# Predictions of a model fitted to DFT for known or invented materials (not calculations)

ML-r²SCAN+U and HSE06 run on CoCdF6 in P-1 finished: normal-incidence reflectance below the band gap = 0.0676
ML-HSE06 run on LiSr2C3H in P4/mbm finished: normal-incidence reflectance below the band gap = 0.164
ML-r²SCAN+U run on CoAlSeO6 in P42nm finished: normal-incidence reflectance below the band gap = 0.152
ML-r²SCAN and HSE06 run on CsGdPdO3 in C2/m finished: normal-incidence reflectance below the band gap = 0.124
ML-r²SCAN run on HoBO3 in P21/m finished: normal-incidence reflectance below the band gap = 0.086
ML-HSE06 run on Hg6Mg7F26 in Immm finished: normal-incidence reflectance below the band gap = 0.0463
ML-HSE06 run on Al5Mo2O12 in C2/m finished: normal-incidence reflectance below the band gap = 0.125
ML-HSE06 run on Ba5GeS6 in C2/m finished: normal-incidence reflectance below the band gap = 0.149
ML-r²SCAN run on AgZnVO4 in I-4 finished: normal-incidence reflectance below the band gap = 0.108
ML-r²SCAN run on YP3O9 in P21/m finished: normal-incidence reflectance below the band gap = 0.0505
ML-HSE06 run on RbSmS2 in R-3m finished: normal-incidence reflectance below the band gap = 0.125
ML-r²SCAN run on Ca2LaAgS4 in P2/m finished: normal-incidence reflectance below the band gap = 0.165
ML-r²SCAN run on In2(SeO3)F2 in Pnma finished: normal-incidence reflectance below the band gap = 0.086
ML-HSE06 run on CrFe11H2O18 in P-3 finished: normal-incidence reflectance below the band gap = 0.166
ML-HSE06 run on Li3ErVPO8 in P-3m1 finished: normal-incidence reflectance below the band gap = 0.077
ML-r²SCAN and HSE06 run on MgGaCrO4 in Imma finished: normal-incidence reflectance below the band gap = 0.099